# Surrogate-model predictions for possibly hypothetical materials (not simulated directly)

[ML-r2SCAN+rVV10 with HSE06 band edges] Pm-3m Ni3Ge(100) on P63mc ZnO(11-20) (remark: this method failed a lab check): electron barrier = 0.18 eV
[ML-r2SCAN+rVV10 with HSE06 band edges] monoclinic TaAs₂(20-1)/tetragonal AlGaAs₂(112) [zincblende (110)] Schottky contact (remark: this method failed a lab check): electron barrier = 0.82 eV
[ML-r2SCAN+rVV10 with HSE06 band edges] inverse perovskite Ti₃InN(100)/tetragonal Ca₄As₂O(101) Schottky contact, fit 3 (remark: this method failed a lab check): electron barrier = 0.36 eV
[ML-r2SCAN+rVV10 with HSE06 band edges] cubic Pd₃Sn(100)/chalcopyrite CuAlTe₂(001) Schottky contact (remark: this method failed a lab check): electron barrier = 1.68 eV
[ML-r2SCAN+rVV10 with HSE06 band edges] P4/mmm TiAl(001) on P-3m1 Er2O2Se(0001) (remark: this method failed a lab check; 4f levels left out): electron barrier = 0.58 eV
[ML-r2SCAN+rVV10 with HSE06 band edges] hexagonal TaSi₂(10-10)/orthorhombic SrCO₃(100) Schottky contact (remark: this method failed a lab check): electron barrier = 2.04 eV
[ML-r2SCAN+rVV10 with HSE06 band edges] trigonal Ti₆O(0001)/cubic GaP(110) Schottky contact (remark: this method failed a lab check): electron barrier = 1.05 eV
[ML-r2SCAN+rVV10 with HSE06 band edges] trigonal PtSe₂(0001)/tetragonal InGaP₂(100) [zincblende (110)] Schottky contact (remark: this method failed a lab check): electron barrier = 1.14 eV
[ML-r2SCAN+rVV10 with HSE06 band edges] fcc Cu(100)/trigonal BaMg₂P₂(0001) Schottky contact (remark: this method failed a lab check): electron barrier = 0.27 eV
[ML-r2SCAN+rVV10 with HSE06 band edges] orthorhombic Pt₃Ge₂(100)/rhombohedral YOF(0001) Schottky contact (remark: this method failed a lab check): electron barrier = 3.56 eV
[ML-r2SCAN+rVV10 with HSE06 band edges] Im-3m Mo(110) on I-42d CuAlS2(101) (remark: this method failed a lab check): electron barrier = 1.55 eV
[ML-r2SCAN+rVV10 with HSE06 band edges] inverse perovskite Ti₃InN(111)/orthorhombic BiTaO₄(010) Schottky contact (remark: this method failed a lab check): electron barrier = 1.23 eV
[ML-r2SCAN+rVV10 with HSE06 band edges] face-centered cubic Pt(100)/cubic SrTe(100) Schottky contact (remark: this method failed a lab check): electron barrier = 0.84 eV
[ML-r2SCAN+rVV10 with HSE06 band edges] orthorhombic CuSe₂(101)/cubic BeSe(100) Schottky contact (remark: this method failed a lab check): electron barrier = 2.63 eV
[ML-r2SCAN+rVV10 with HSE06 band edges] P63/mmc Ru(0001) on Fm-3m Li2Te(110), fit 3 (remark: this method failed a lab check): electron barrier = 0.74 eV
[ML-r2SCAN+rVV10 with HSE06 band edges] tetragonal ZrAl₃(001)/tetragonal CaO₂(001) Schottky contact (remark: this method failed a lab check): electron barrier = 2.68 eV
[ML-r2SCAN+rVV10 with HSE06 band edges] Pm-3m Fe4N(110) on I-43d Bi4Ge3O12(100) (remark: this method failed a lab check): electron barrier = 1.97 eV
[ML-r2SCAN+rVV10 with HSE06 band edges] Fm-3m DyH2(111) on Cmcm CsCuO(110) (remark: this method failed a lab check; 4f levels left out): electron barrier = 1.18 eV
[ML-r2SCAN+rVV10 with HSE06 band edges] I4/mmm Pa(110) on Fm-3m YP(100) (remark: this method failed a lab check): electron barrier = -0.23 eV
[ML-r2SCAN+rVV10 with HSE06 band edges] Fm-3m Al(100) on Pnma PbBi2S4(001) (remark: this method failed a lab check): electron barrier = -0.37 eV
[ML-r2SCAN+rVV10 with HSE06 band edges] face-centered cubic Pt(100)/wurtzite-derived Mg₂PN₃(100) Schottky contact (remark: this method failed a lab check): electron barrier = 3.51 eV
[ML-r2SCAN+rVV10 with HSE06 band edges] P-3m1 ZrTe2(0001) on Pm-3m RbCaF3(110) (remark: this method failed a lab check): electron barrier = 4.17 eV
[ML-r2SCAN+rVV10 with HSE06 band edges] hexagonal Cr₂AlC(0001)/trigonal La₂O₃(01-11) Schottky contact (remark: this method failed a lab check): electron barrier = 1.41 eV
[ML-r2SCAN+rVV10 with HSE06 band edges] cubic TiC(100)/monoclinic Y₂SiO₅(10-1) Schottky contact (remark: this method failed a lab check): electron barrier = 2.80 eV